Estimates for ideal, clean interfaces

P4/mmm Ba2Nb5O9(001) on Cmcm LaRh(111) by ML-predicted r²SCAN+rVV10 -> work of separation W_sep 2.09 J/m2
La (001)/TiB (101) interface by ML-predicted r²SCAN+rVV10 (remark: this method has passed no lab check, and failed one on pairs that react) -> work of separation W_sep 2.85 J/m2
monoclinic ZrTe₃ (001)/CaCu5-type ThIr₅ (112̄1) by ML-predicted r²SCAN+rVV10 -> work of separation W_sep 2.18 J/m2
hexagonal PdTe (0001)/ε-GaSe (0001) by ML-predicted r²SCAN+rVV10 (remark: this method failed a lab check: work of separation) -> work of separation W_sep 0.31 J/m2
orthorhombic Ir₂Si (100)/cubic Si (100) by ML-predicted r²SCAN+rVV10 (remark: this method failed a lab check: work of separation) -> work of separation W_sep 4.3 J/m2
tetragonal TlInTe₂ (110)/tetragonal Na₂HgO₂ (110) by ML-predicted r²SCAN+rVV10 -> work of separation W_sep 0.38 J/m2
AlB2-type YSi₂ (101̄0)/orthorhombic ZrPtGe (001) by ML-predicted r²SCAN+rVV10 -> work of separation W_sep 3.03 J/m2
anti-ThCr2Si2-type La₂BiO₂ (101)/hexagonal MnTe (0001) by ML-predicted r²SCAN+rVV10 (remark: this method failed a lab check: work of separation) -> work of separation W_sep 1.11 J/m2
SnSe (010) [Cmcm]/trigonal MgCl₂ (0001) by ML-predicted r²SCAN+rVV10 -> work of separation W_sep 0.24 J/m2
Na (110)/PtSi (210) interface by ML-predicted r²SCAN+rVV10 (remark: this method has passed no lab check, and failed one on pairs that react) -> work of separation W_sep 1.66 J/m2
cubic LuPd (100)/orthorhombic NbB (010) by ML-predicted r²SCAN+rVV10 -> work of separation W_sep 3.68 J/m2
Sr (001)/Al-terminated Ti₂AlC (0001) interface by ML-predicted r²SCAN+rVV10 (remark: this method has passed no lab check, and failed one on pairs that react) -> work of separation W_sep 1.24 J/m2
rhombohedral CaCN₂ (011̄2)/cubic GaP (100) by ML-predicted r²SCAN+rVV10 -> work of separation W_sep 0.77 J/m2
rock-salt PaN (100)/cubic YP (100) by ML-predicted r²SCAN+rVV10 -> work of separation W_sep 1.38 J/m2
hexagonal Ru₇B₃ (101̄0)/orthorhombic Si₂CN₄ (100) by ML-predicted r²SCAN+rVV10 (remark: this method failed a lab check: work of separation) -> work of separation W_sep 2.03 J/m2
orthorhombic HfSi₂ (010)/fcc Ag (111) by ML-predicted r²SCAN+rVV10 -> work of separation W_sep 2.34 J/m2